(001)-oriented Ba₃SrZr₄O₁₂ surface in I4/mmm by ML-r²SCAN+rVV10 → ionization potential 4.6 eV
cubic lead sulfide (110) with a cubic indium antimonide (110) overlayer, coincidence cell 2 by ML-r²SCAN+rVV10 with HSE06 band edges → valence-band edge of InSb above that of PbS 0.5 eV
lithium metastannate in Cmc2₁ by ML-DD-RSH-CAM with spin-orbit coupling → estimated E_g 6.2 eV
BaSi2Au2Se3 in Pmna, interstitial H by ML-r²SCAN with HSE06 band edges (remark: further charges may be stable) → (0/-) level relative to the valence band maximum 1.1 eV
Ti₁₂PtAl₃ in P4/mmm by ML-r2SCAN → electron-phonon resistivity at 300 K 110 μΩ·cm
VRuO₄ in Pnc2 by ML-r2SCAN → bulk modulus 247 GPa
CaZnO2 in Cmmm by ML-r²SCAN+U → bulk modulus 112 GPa
La3ScAl10Ga8Fe2 in R3c by ML-r2SCAN → bulk modulus 82 GPa